Surrogate-model predictions for real and hypothetical materials (not first-principles results).

| Compound | Method | Specific interface energy γi [J/m^2] |
|---|---|---|
| LaCu₂ on an AlGaSb₂(110) substrate | ML-r2SCAN | -0.86 |
| YRh₂ on a Ge(001) substrate | ML-r2SCAN | 0.01 |
| Ti3Pt5 on AlN(000-1) | ML-r2SCAN | 2.19 |
| ZrZn₂ on an InGaP₂(001) substrate | ML-r2SCAN | -0.23 |
| NiSi₂ on a Ga₂AsSb(001) substrate | ML-r2SCAN | 0.83 |
| ScB₂ on a Si(110) substrate | ML-r2SCAN | 1.21 |
| TaIr₃ on an In₂AsP(001) substrate | ML-r2SCAN | 1.17 |
| LaRu₂ on an AlGaSb₂(001) substrate | ML-r2SCAN | -1.05 |
| TaNi2Ga on SiGe(001) | ML-r2SCAN | 0.64 |
| TiAl₂ on a GaN(000-1) substrate | ML-r2SCAN | -0.46 |
| LaCu₂ on a Si(110) substrate | ML-r2SCAN | -0.36 |
| InBi on a ZnO(10-10) substrate | ML-r2SCAN | 0.76 |
| PtPb₄ on an InAs(110) substrate | ML-r2SCAN | 0.54 |
| MoPt2Si3 on GaP(001) | ML-r2SCAN | 0.90 |
| Os on a 3C-SiC(110) substrate | ML-r2SCAN | 2.79 |
| Sc₅Si₃ on an InGaP₂(001) substrate | ML-r2SCAN | -0.78 |
| YPt₂ on a diamond(001) substrate | ML-r2SCAN | 4.24 |
| Nb₃Ir on a diamond(001) substrate | ML-r2SCAN | 3.93 |
| ErZn₁₂ on an AlGaAs₂(001) substrate | ML-r2SCAN | 0.60 |
| CuGa₂ on a GaP(001) substrate | ML-r2SCAN | 0.80 |
| MoSi₂ on a ZnTe(110) substrate | ML-r2SCAN | 2.03 |
| ErS on a 6H-SiC(000-1) substrate | ML-r2SCAN | 1.54 |
| VB on an AlP(110) substrate | ML-r2SCAN | 2.17 |
| WC on GaSb(001) | ML-r2SCAN | 2.61 |
| Sc₅Si₃ on a Ga₂AsP(110) substrate | ML-r2SCAN | -0.51 |
| AuGa2 on AlN(000-1) | ML-r2SCAN | 1.63 |
| TiNi on a 6H-SiC(0001) substrate | ML-r2SCAN | 1.15 |
| YAs on an AlSb(001) substrate | ML-r2SCAN | 0.70 |
| ScPd₂Ga on an InAlAs₂(001) substrate | ML-r2SCAN | 0.41 |
| NbB₂ on a ZnSe(110) substrate | ML-r2SCAN | 1.19 |
| Be on a H-terminated diamond(001) substrate | ML-r2SCAN | 2.12 |
| ZrVSi on Ge(110) | ML-r2SCAN | 0.41 |